ML estimates (not first-principles results):

| Crystal | Space group | Method | Result |
|---|---|---|---|
| tetragonal Ba2SnSi2O8 | P4bm, tetragonal | ML-r²SCAN+U and HSE06 | high-frequency dielectric constant 2.89 |
| RbBr2 | Pnna | ML-HSE06 | high-frequency dielectric constant 3.21 |
| orthorhombic LiCON | Pca2_1, orthorhombic | ML-r²SCAN | high-frequency dielectric constant ε∞ (r2SCAN) 2.35 |
| hexagonal Ga2S3 | P6_522, hexagonal | ML-r²SCAN | high-frequency dielectric constant 5.47 |
| triclinic Be2Al3BS8 | P1, triclinic | ML-r²SCAN | high-frequency dielectric constant ε∞ (r2SCAN) 5.07 |
| NaTa3O8 | Ibam | ML-PBE0 | high-frequency dielectric constant 4.70 |
| monoclinic Sr2Se16O37 | C2, monoclinic | ML-PBE0 | high-frequency dielectric constant 3.16 |
| monoclinic Y2SiGeSb2O12 | C2/m, monoclinic | ML-HSE06 | high-frequency dielectric constant 3.56 |
| monoclinic NdPu6Mn3Sn2O16 | C2/m, monoclinic | ML-HSE06, on the structure from r²SCAN | high-frequency dielectric constant 5.39 |
| orthorhombic RaLaAuTe2Se | Cmcm, orthorhombic | ML-HSE06 | high-frequency dielectric constant 7.68 |
| orthorhombic Sr2PuO4 | Pbam, orthorhombic | ML-r²SCAN+U | high-frequency dielectric constant 3.92 |
| triclinic La2TiO5 | P-1, triclinic | ML-r²SCAN | high-frequency dielectric constant 4.15 |
| trigonal MgGa2H2F6 | P-3m1, trigonal | ML-HSE06 | high-frequency dielectric constant 2.08 |
| Cu5Al5GeO12 | Pm | ML-HSE06 | high-frequency dielectric constant 4.02 |
| monoclinic Cu2PbSiO5 | C2/m, monoclinic | ML-r²SCAN+U and HSE06 | high-frequency dielectric constant 3.97 |
| CsBO2 | R-3c | ML-HSE06 | high-frequency dielectric constant 2.42 |
| hexagonal Sr3(BO3)P | P6_3/mmc, hexagonal | ML-r²SCAN | high-frequency dielectric constant 4.35 |
| C10H26Cl2MgN6O8 | P-1 | ML-r²SCAN | high-frequency dielectric constant ε∞ (r2SCAN) 2.48 |
| BaAgNbS4 | P21/m | ML-r²SCAN and r²SCAN+rVV10 | high-frequency dielectric constant 5.63 |
| triclinic Be3Al3N5 | P-1, triclinic | ML-HSE06, on the structure from r²SCAN | electronic contribution to the relative permittivity at the HSE06 level 4.16 |
| cubic NaBa4As3O12 | Im-3m, cubic | ML-HSE06 | high-frequency dielectric constant 3.62 |
| tetragonal Dy3MoO6 | I4/mmm, tetragonal | ML-r²SCAN+U and HSE06 | high-frequency dielectric constant 4.33 |
| CuTiO3 | R-3 | ML-HSE06 | high-frequency dielectric constant 5.29 |
| Ag2GeTe2S | Pbam | ML-r²SCAN and r²SCAN+rVV10 | high-frequency dielectric constant 11.0 |
| MgMoS4 | P-1 | ML-PBEsol+U | high-frequency dielectric constant 5.96 |
| KNa3SiO4 | P-1 | ML-r²SCAN and HSE06 | high-frequency dielectric constant 2.36 |
| rhombohedral CoGeO3 | R-3c, rhombohedral | ML-r²SCAN+U | high-frequency dielectric constant 4.32 |
| monoclinic KSbO2 | C2/c, monoclinic | ML-HSE06 | high-frequency dielectric constant 3.42 |
| Ag4BBr5 | I-4 | ML-r²SCAN | high-frequency dielectric constant ε∞ (r2SCAN) 4.38 |
| In7PPb4S13 | I-42m | ML-r²SCAN | high-frequency dielectric constant ε∞ (r2SCAN) 8.9 |
| hexagonal Li2O2 | P-62m, hexagonal | ML-r²SCAN | high-frequency dielectric constant 2.70 |
| monoclinic RhZrNbO6 | P2_1/c, monoclinic | ML-HSE06 | high-frequency dielectric constant 5.82 |